ML-r2SCAN+rVV10 predicts that AgCsF₂ in Cmcm, no. 63 has a mh* of 2.0 m_0.
ML-HSE06 predicts that SnAgAs in C2, no. 5 has a predicted electronic band gap of 0.0 eV.
ML-r²SCAN gives CuTmTe₂ in P3m1, no. 156 (at 300 K) a lattice thermal conductivity without isotope scattering of 3 W/(m K).
ML-HSE06 predicts that lanthanum oxycyanamide(10-10) surface in P6₃/mmc, no. 194 (from the bulk band edges) has a VBM depth below vacuum of 6.2 eV.
ML-r²SCAN gives InNi₄Sb in P6₃/m, no. 176 an unscreened plasma frequency of 3.6 eV.
ML-r2SCAN+rVV10 predicts that Cu3Au(111) on V2C(111) (ζ-Fe2N structure) (remark: this method failed a lab check) has a W_sep of 3.0 J/m2.
ML-r²SCAN gives amorphous Ge36Ta35Al24Ti5 oxide (remark: a learned potential made the glass) a static k value of 10.
ML-HSE06 gives Sn₅HfCa₃Sr₃O₁₈ in P2₁/m, no. 11 a predicted electronic band gap of 4.3 eV.
ML-HSE06 + SOC predicts that Ge/In0.9375Ga0.0625P on InP(110) (remark: this method failed a lab check) has a barrier height for electrons going from Ge to In₀.₉₃₇₅Ga₀.₀₆₂₅P of 0.3 eV.
ML-r²SCAN gives GaS in P-3m1 a static relative permittivity of 8.
ML-r²SCAN predicts that O2Ir4CuGe3 in P-4m2 has an unscreened plasma frequency of 3.8 eV.
ML-HSE06 + SOC gives the interface of Al₀.₁₂₅Ga₀.₈₇₅N with In₀.₂₅Ga₀.₇₅N on AlN(0001) (remark: this method failed a lab check) a barrier height for holes going from Al₀.₁₂₅Ga₀.₈₇₅N to In₀.₂₅Ga₀.₇₅N of -0.5 eV.